Estimates for ideal, clean interfaces

Compound & Method & Remark & Work of separation [J/m²] \\
\hline
P213 CoSi(100) on P63/mmc Ti2InN(0001) & surrogate r2SCAN+rVV10 & - & 4.62 \\
Pm-3m CoGa(110) on P2/c MgWO4(010) & surrogate r2SCAN+rVV10 & this method failed a lab check: work of separation & 0.55 \\
cubic LuRh2(110) on body-centered cubic W(110) & surrogate r2SCAN+rVV10 & - & 4.83 \\
tetragonal TiAl3(001) on orthorhombic perovskite BaTiO3(100) & surrogate r2SCAN+rVV10 & this method failed a lab check: work of separation & 2 \\
P4/mmm PdHg(101) on Fdd2 Ba3P4(010) & surrogate r2SCAN+rVV10 & this method failed a lab check: work of separation & 1.06 \\
tetragonal CoPt(001) on cubic FeSi(100) & surrogate r2SCAN+rVV10 & this method failed a lab check: work of separation & 4.16 \\
Pm-3n Mo3Ge(100) on Pbcn W2C(111) & surrogate r2SCAN+rVV10 & - & 4.97 \\
cubic CoSi2(110) on rhombohedral CuRhO2(10-14) & surrogate r2SCAN+rVV10 & this method failed a lab check: work of separation & 3.19 \\